ML-r2SCAN+rVV10 predicts that P4/nmm LiOH(001) grown on F-43m GaP(111)A, fit 2 has an interface dipole potential step ΔV of -2.88 eV.
ML-r2SCAN+rVV10 predicts that P-3m1 AgScSe₂(10-12) grown on Pnma LaScO₃(100) has an interface dipole potential step ΔV of 1.26 eV.
ML-r2SCAN+rVV10 predicts that P4₂/mnm TaO₂(100) grown on Fddd Sc₂Te₃(001) has an interface dipole potential step ΔV of -0.16 eV.
ML-r2SCAN+rVV10 predicts that R-3 MgPdF₆(01-12) grown on P4/nmm BaHCl(001) has an interface dipole potential step ΔV of 1.52 eV.
ML-r2SCAN+rVV10 gives P42/mnm MgF2(110) on Pm-3m BaSnO3(110) an interface dipole potential step ΔV of 0.87 eV.
ML-r2SCAN+rVV10 predicts that Pm-3m RuAl(111) grown on Pnma Sb₂Se₃(100) has an interface dipole potential step ΔV of -0.13 eV.
ML-r2SCAN+rVV10 gives R-3m Pt3Te4(0001) on Pnma MgB4(101) an interface dipole potential step ΔV of 1.57 eV.
ML-r2SCAN+rVV10 predicts that F-43m GaN(111)A grown on P2₁/c NdCuS₂(110) has an interface dipole potential step ΔV of 0.61 eV.
ML-r2SCAN+rVV10 gives R-3 CaMgC2O6(10-14) on Fm-3m NaBr(110) an interface dipole potential step ΔV of 0.09 eV.
ML-r2SCAN+rVV10 gives R-3m RbPrSe2(0001) on P6322 BaAl2O4(10-10), fit 2 an interface dipole potential step ΔV of -2.37 eV.
ML-r2SCAN+rVV10 gives Pm-3m Ti₃AlC(110) grown on Pmc2₁ AlGaN₂(100) [wurtzite (11-20)] an interface dipole potential step ΔV of -0.42 eV.
ML-r2SCAN+rVV10 gives P4/nmm ThOSe(001) grown on Imma Zn₂SnO₄(010) [spinel (110)] an interface dipole potential step ΔV of 0.30 eV.
ML-r2SCAN+rVV10 predicts that F-43m ScAuSn(110) grown on F-43m InAs(110) has an interface dipole potential step ΔV of -0.02 eV.
ML-r2SCAN+rVV10 predicts that P3₁21 Se(10-10) grown on R-3m Bi(10-11) has an interface dipole potential step ΔV of 0.24 eV.
ML-r2SCAN+rVV10 predicts that Cmcm MgTi₂O₅(001) grown on Pnnm InS(010), fit 2 has an interface dipole potential step ΔV of -1.68 eV.
ML-r2SCAN+rVV10 gives I-42d AgGaS2(110) on P63/mmc InGaO3(11-20) an interface dipole potential step ΔV of 1.51 eV.
ML-r2SCAN+rVV10 gives Fm-3m PbTe(100) grown on Pnma TcP₃(100) an interface dipole potential step ΔV of -0.68 eV.
ML-r2SCAN+rVV10 gives F-43m InP(110) grown on I-42d CdGeAs₂(110) an interface dipole potential step ΔV of -0.03 eV.
ML-r2SCAN+rVV10 gives Fm-3m ZrO2(110) on Fm-3m CeO2(111) an interface dipole potential step ΔV of -0.14 eV.
ML-r2SCAN+rVV10 gives P6/mmm La₁₀Si₈O₃(10-10) grown on Fddd RuGa₂(001) an interface dipole potential step ΔV of -1.76 eV.
ML-r2SCAN+rVV10 gives Cmc2₁ Ca₃Ti₂O₇(100) grown on F-43m HoNiSb(110) an interface dipole potential step ΔV of -2.30 eV.
ML-r2SCAN+rVV10 gives Fm-3m SrS(100) on Fm-3m HfO2(111) an interface dipole potential step ΔV of -0.84 eV.
ML-r2SCAN+rVV10 gives I-43d Sc₄C₃(110) grown on R-3m RbErS₂(10-14) an interface dipole potential step ΔV of 0.47 eV.
ML-r2SCAN+rVV10 predicts that Fm-3m KBr(110) on Pnma SrZnO2(100) has an interface dipole potential step ΔV of -0.36 eV.